Machine-learning estimates, not calculations

ML-predicted r2SCAN+rVV10 gives tetragonal Zr2Si(101) on top of rhombohedral RbDyO2(10-14) (remark: this method failed a lab check: work of separation) a work of separation of 1.43 J/m².
ML-predicted r2SCAN+rVV10 predicts that rhombohedral Ti8C5(01-12) on top of bcc V(110) has a work of separation of 4.16 J/m².
ML-predicted r2SCAN+rVV10 predicts that orthorhombic PtGe2(010) on top of orthorhombic Hf3AlN(010) has a work of separation of 3.55 J/m².
ML-predicted r2SCAN+rVV10 predicts that cubic TbHg(110) on top of fcc Rh(111) has a work of separation of 3.73 J/m².
ML-predicted r2SCAN+rVV10 predicts that R-3m PtCoO2(01-12) on R-3m CsICl2(01-12) (remark: this method failed a lab check: work of separation) has a work of separation of 0.7 J/m².
ML-predicted r2SCAN+rVV10 gives orthorhombic LaRh(010) on top of rhombohedral PdCoO2(01-12) a work of separation of 2.43 J/m².
ML-predicted r2SCAN+rVV10 gives orthorhombic AuSn4(001) on top of bcc V(110) a work of separation of 3.02 J/m².
ML-predicted r2SCAN+rVV10 gives cubic SrSe(100) on top of trigonal CaMg2N2(0001) a work of separation of 0.57 J/m².
ML-predicted r2SCAN+rVV10 gives β-Mn-type Mo3Al2C(100) on top of tetragonal CuInSe2(110) (remark: this method failed a lab check: work of separation) a work of separation of 1.87 J/m².
ML-predicted r2SCAN+rVV10 gives hexagonal NbN(10-11) on top of bcc V(100) a work of separation of 4.45 J/m².
ML-predicted r2SCAN+rVV10 gives body-centered tetragonal In(110) on top of β-WP2(010) a work of separation of 1.34 J/m².
ML-predicted r2SCAN+rVV10 predicts that monoclinic Y2Si2O7(110) on top of α-SrUO4(01-12) has a work of separation of 1.23 J/m².
ML-predicted r2SCAN+rVV10 gives cubic YH2(111) on top of orthorhombic RuAs2(001) (remark: this method failed a lab check: work of separation) a work of separation of 2.27 J/m².
ML-predicted r2SCAN+rVV10 gives cubic Pd3Sn(100) on top of AlB2-type YSi2(10-10) a work of separation of 4.71 J/m².
ML-predicted r2SCAN+rVV10 gives cubic YbHg(100) on top of tetragonal ZnCN2(110) (remark: this method failed a lab check: work of separation) a work of separation of 1.41 J/m².
ML-predicted r2SCAN+rVV10 gives orthorhombic ScGe(111) on top of orthorhombic NiSi(001) a work of separation of 2.58 J/m².